A fitted model's guesses for possibly hypothetical materials.

[ML-r2SCAN+rVV10 with HSE06 band edges] Bi2TeO6(110)/Li2O(111) heterostructure: valence offset (film less substrate) = -0.5 eV
[ML-r2SCAN+rVV10 with HSE06 band edges] R-3c NaNO3(10-14) on P63/m Ba4Ta2O9(0001): valence offset (film less substrate) = -2.6 eV
[ML-r2SCAN+rVV10 with HSE06 band edges] MgPSe3(0001)/SiC(111)B [F-43m] heterostructure: valence offset (film less substrate) = -0.8 eV
[ML-r2SCAN+rVV10 with HSE06 band edges] MgF2(101)/BeS(110) heterostructure: valence offset (film less substrate) = -4.7 eV
[ML-r2SCAN+rVV10 with HSE06 band edges] CaSe(100)/Y3TaO7(010) heterostructure, coincidence cell 2: valence offset (film less substrate) = 1.7 eV
[ML-r2SCAN+rVV10 with HSE06 band edges] Sb2Te3(0001)/SiSe2(010) heterostructure: valence offset (film less substrate) = 1.6 eV
[ML-r2SCAN+rVV10 with HSE06 band edges] CaSe(100)/CaAgAs(10-10) heterostructure: valence offset (film less substrate) = -2.2 eV
[ML-r2SCAN+rVV10 with HSE06 band edges] SrTiN2(001)/SrS2(001) heterostructure, coincidence cell 2: valence offset (film less substrate) = 1.3 eV
[ML-r2SCAN+rVV10 with HSE06 band edges] CsPbCl3(100)/rhombohedral Al2O3(0001) heterostructure: valence offset (film less substrate) = 2.9 eV
[ML-r2SCAN+rVV10 with HSE06 band edges] InGaAs2(100) [zincblende (110)]/Rb2SnCl6(110) heterostructure: valence offset (film less substrate) = 3.4 eV
[ML-r2SCAN+rVV10 with HSE06 band edges] InGaAs2(100) [zincblende (110)]/BaAgSb(0001) heterostructure, coincidence cell 2: valence offset (film less substrate) = -1.0 eV
[ML-r2SCAN+rVV10 with HSE06 band edges] K2HgO2(001)/ZrSiO4(100) heterostructure: valence offset (film less substrate) = 3.7 eV
[ML-r2SCAN+rVV10 with HSE06 band edges] I41/a BaWO4(101) on C2/c SnNb2O6(100): valence offset (film less substrate) = -2.2 eV
[ML-r2SCAN+rVV10 with HSE06 band edges] P42/nmc ZrO2(101) on I-42d CuInSe2(103): valence offset (film less substrate) = -3.3 eV
[ML-r2SCAN+rVV10 with HSE06 band edges] BiI3(0001)/cubic CdSe(111)A heterostructure: valence offset (film less substrate) = -1.4 eV
[ML-r2SCAN+rVV10 with HSE06 band edges] Fddd Ag2SO4(001) on P63/mmc BaAgSb(0001), fit 2: valence offset (film less substrate) = -2.8 eV